ML estimates for materials that may not exist (not first-principles results):

Calculations on a-Zr0.71Si0.18La0.11O1.95 with ML-DFT-r2SCAN (remark: a learned potential made the glass) yield a static dielectric constant ε_0 of 20. Calculations on Li2SrCaS2F2 (space group #2) with ML-DFT-r2SCAN (remark: without LO-TO splitting) yield a highest-frequency Γ mode without LO–TO splitting of 447 cm⁻¹.